Machine-learning estimates

* hexagonal Ca3Na3P4Sc (P6_3mc): ML-r2SCAN r2SCAN high-frequency relative permittivity 6.26